{"compound": "MgZn3Te4", "space_group": "P-43m, no. 215", "system": "neutral Te vacancy, Te-rich", "method": "ML-r²SCAN+rVV10", "defect formation enthalpy ΔHf [eV]": 3.64}
{"compound": "W2ReSi", "space_group": "P42/mmc, no. 131", "system": "neutral W vacancy, W-rich", "method": "ML-r²SCAN", "defect formation enthalpy ΔHf [eV]": 1.71}
{"compound": "ScGaTe3", "space_group": "Cmc21, no. 36", "system": "neutral Te vacancy, Te-rich", "method": "ML-HSE06+D3", "defect formation enthalpy ΔHf [eV]": 2.08}
{"compound": "Rb3Ga13As10", "space_group": "Pm-3, no. 200", "system": "neutral Rb vacancy, Rb-rich", "method": "ML-r²SCAN", "defect formation enthalpy ΔHf [eV]": 1.37}
{"compound": "K2MgHf2N4", "space_group": "P3m1, no. 156", "system": "neutral N vacancy, N-rich", "method": "ML-r²SCAN", "defect formation enthalpy ΔHf [eV]": 3.45}
{"compound": "Tl4MoO5", "space_group": "I-4, no. 82", "system": "neutral O vacancy, O-rich", "method": "ML-HSE", "defect formation enthalpy ΔHf [eV]": 3.89}
{"compound": "Na3DyMnMoO8", "space_group": "Pnma, no. 62", "system": "neutral O vacancy, O-rich", "method": "ML-r²SCAN+rVV10", "defect formation enthalpy ΔHf [eV]": 2.79}
{"compound": "YTa3O9", "space_group": "Pnma, no. 62", "system": "neutral O vacancy, O-rich", "method": "ML-r²SCAN", "defect formation enthalpy ΔHf [eV]": 5.91}
{"compound": "Bi7GaSi8O28", "space_group": "C2", "system": "neutral Si vacancy, Si-rich", "method": "ML-r²SCAN", "defect formation enthalpy ΔHf [eV]": 11.94}
{"compound": "bismuthyl nitrate (BiO(NO3))", "space_group": "P21/m, no. 11", "system": "neutral O vacancy, O-rich", "method": "ML-r²SCAN", "defect formation enthalpy ΔHf [eV]": 1.24}
{"compound": "Ge2P2Se6", "space_group": "R-3, no. 148", "system": "neutral P vacancy, P-rich", "method": "ML-r²SCAN+rVV10", "defect formation enthalpy ΔHf [eV]": 1.55}
{"compound": "GaFeIr2Rh2", "space_group": "C2/m, no. 12", "system": "neutral Fe vacancy, Fe-rich", "method": "ML-r²SCAN", "defect formation enthalpy ΔHf [eV]": 1.83}
{"compound": "LuSbTe3", "space_group": "R3m, no. 160", "system": "neutral Te vacancy, Te-rich", "method": "ML-r²SCAN+rVV10", "defect formation enthalpy ΔHf [eV]": 2.02}
{"compound": "InSbSe3", "space_group": "Pnma, no. 62", "system": "neutral Sb vacancy, Sb-rich", "method": "ML-r²SCAN+rVV10", "defect formation enthalpy ΔHf [eV]": 2.59}
{"compound": "Sr2YGaO5", "space_group": "P21/c, no. 14", "system": "neutral O vacancy, O-rich", "method": "ML-r²SCAN", "defect formation enthalpy ΔHf [eV]": 4.97}
{"compound": "Ba4Ag2As2SeTe", "space_group": "P-3m1, no. 164", "system": "neutral Ag vacancy, Ag-rich", "method": "ML-r²SCAN+rVV10", "defect formation enthalpy ΔHf [eV]": 0.34}
{"compound": "Th3N", "space_group": "Pnma, no. 62", "system": "neutral N vacancy, N-rich", "method": "ML-r²SCAN", "defect formation enthalpy ΔHf [eV]": 3.83}
{"compound": "ScFeGe", "space_group": "Pnma, no. 62", "system": "neutral Sc vacancy, Sc-rich", "method": "ML-r²SCAN", "defect formation enthalpy ΔHf [eV]": 3.23}
{"compound": "Mg2Co2AgZn5", "space_group": "P4/mbm, no. 127", "system": "neutral Mg vacancy, Mg-rich", "method": "ML-r²SCAN", "defect formation enthalpy ΔHf [eV]": 1.37}
{"compound": "La3Ag3Bi4", "space_group": "I-43d, no. 220", "system": "neutral La vacancy, La-rich", "method": "ML-r²SCAN+rVV10", "defect formation enthalpy ΔHf [eV]": 4.82}
{"compound": "Mn4O(PO4)2", "space_group": "P21/c", "system": "neutral O vacancy, O-rich", "method": "ML-r²SCAN", "defect formation enthalpy ΔHf [eV]": 4.44}
{"compound": "lanthanum oxyselenide (La2O2Se)", "space_group": "P-3m1, no. 164", "system": "neutral Se vacancy, Se-rich", "method": "ML-r²SCAN", "defect formation enthalpy ΔHf [eV]": 4.98}
{"compound": "GeAl8", "space_group": "I41/amd, no. 141", "system": "neutral Al vacancy, Al-rich", "method": "ML-r²SCAN", "defect formation enthalpy ΔHf [eV]": 0.42}
{"compound": "Tl2GeTe", "space_group": "I-42d, no. 122", "system": "neutral Te vacancy, Te-rich", "method": "ML-r²SCAN+rVV10", "defect formation enthalpy ΔHf [eV]": 2.03}